Task: estimate the ML-r2SCAN meta-GGA result for Al3Ca on an a-ZrO2 substrate, with 4.5 interfacial O atoms per nm² (remark: a learned potential made the glass; this method failed a lab check).
Answer: effective metal work function 3.55 eV

Q: What does ML-PBEsol + spin-orbit coupling give for RuBi in P63/mmc?
A: The electrical resistivity at 300 K is 33.0 micro-ohm cm.

Task: estimate the ML-r2SCAN, quasi-harmonic to first order result for orthorhombic Mg6InC4 in Cmcm, orthorhombic.
Answer: direction-averaged linear expansion coefficient αL(300 K) computed with the r2SCAN functional 12.7 10⁻⁶/K

Q: What does ML-HSE06 hybrid DFT give for SrSn2S3 in Immm?
A: The predicted bandgap is 1.01 eV.

Q: What does ML-r2SCAN with HSE06's shift give for 83.7ZrO2–16.3Al2O3 glass (mol%) (remark: a learned potential made the glass; this method failed a lab check)?
A: The predicted Tauc band gap is 5.22 eV.

Task: estimate the ML-r2SCAN+rVV10 with HSE06 band edges result for a thallium(0001) contact to 1L-Bi2Se3 (remark: this method failed a lab check).
Answer: Ec − EF at the interface -0.89 eV

Task: estimate the ML-r2SCAN meta-GGA result for a TiGa3/3C-SiC(100) Schottky contact.
Answer: interfacial energy 2.11 J m⁻²

Q: What does ML-r2SCAN meta-GGA give for triclinic K16Ti15OsS40 in P1, triclinic?
A: The ε_elec from r2SCAN is 6.14.

Q: What does ML-r2SCAN meta-GGA give for AlO1.091N0.273 glass (remark: a learned potential made the glass)?
A: The form. energy is -2.68 eV atom⁻¹.

Q: What does ML-r2SCAN+rVV10 give for rock salt-type barium oxide (001) covered by tin(100) (remark: this method failed a lab check)?
A: The work of separation is 0.72 J m⁻².

Q: What does ML-r2SCAN with HSE06 band edges give for Hf on La's site in BaLa2O4 in Pnma (remark: further charges may be stable)?
A: The donor level (1+/0) above Ev is 4.53 eV.

Q: What does ML-r2SCAN+U give for monoclinic Ra2CuRuO6 in C2/m, monoclinic?
A: The E_f is -1.87 eV atom⁻¹.

Q: What does ML-r2SCAN+rVV10 give for the (1 0 1) face of monoclinic C5H7ClN2O3S in P2_1/c, monoclinic?
A: The VBM depth below vacuum is 6.22 eV.

Q: What does ML-r2SCAN meta-GGA give for monoclinic SrAu2(CrO4)4 in P2_1/c, monoclinic?
A: The hole mass is 8.7 m_e.

Task: estimate the ML-r2SCAN+rVV10 result for the (010) surface of Al13Ge2 in P-1.
Answer: surface energy 0.96 J m⁻²

Task: estimate the ML-HSE06 + spin-orbit coupling result for In0.6875Ga0.3125As/In0.5Ga0.5As0.375Sb0.625 on GaAs(001) (remark: this method failed a lab check).
Answer: CBO (In0.5Ga0.5As0.375Sb0.625 − In0.6875Ga0.3125As) 0.37 eV

Task: estimate the ML-HSE06 hybrid DFT result for amorphous Ga79Sc21 oxynitride with 12% N (remark: a learned potential made the glass).
Answer: predicted bandgap with tail states 3.77 eV

Q: What does ML-r2SCAN meta-GGA give for orthorhombic Ba3Sr3In2N6 in Pnma, orthorhombic?
A: The total (electronic + ionic) dielectric constant is 25.5.

Task: estimate the ML-r2SCAN meta-GGA result for amorphous B67Sr19Ga14 oxide (remark: a learned potential made the glass).
Answer: static k value 6.74

Q: What does ML-r2SCAN meta-GGA give for cubic Pu3Al in Pm-3m, cubic?
A: The G-modulus is 34.3 GPa.

Q: What does ML-r2SCAN meta-GGA give for tetragonal AlSi3 in I-42d, tetragonal?
A: The ωp is 4.09 eV.

Task: estimate the ML-r2SCAN+rVV10 result for La4Zn2O in I4/mmm.
Answer: predicted bandgap 0.00 eV

Q: What does ML-HSE06 hybrid DFT give for triclinic Rb2Zr12O25 in P1, triclinic?
A: The predicted bandgap is 5.49 eV.

Task: estimate the ML-HSE06 + spin-orbit coupling result for the AlPSb (Sb content 75%)/AlAsSb (Sb content 37.5%) heterojunction on a (001) GaAs substrate (remark: this method failed a lab check).
Answer: VBO (AlP0.25Sb0.75 − AlAs0.625Sb0.375) 0.32 eV